ML estimates for real and hypothetical materials (not first-principles results)

formula  symmetry  case  theory  ionization energy [eV]
KN3  I4/mcm  (112) surface  ML-r²SCAN  4.96
Ba4SbBr5  Immm  (130) surface plane  ML-r²SCAN  3.77
GaTe  P21/c  (010) surface  ML-r2SCAN+rVV10  5.18
lithium thallium oxide LiTlO2  C2/m  (201) surface plane  ML-r²SCAN  5.98
lanthanum hafnium oxide La2Hf2O7  P2_1/c  (10-2) surface plane  ML-r²SCAN  5.49
Ca3Te2Pb3SeO18  P2_1/c  (110) surface plane  ML-r²SCAN  6.08
zirconium titanium oxide Zr2TiO6  C2/c  (001) surface plane  ML-r²SCAN  7.24
KNa2CdNiF7  P-1  (010) surface plane  ML-r²SCAN  5.85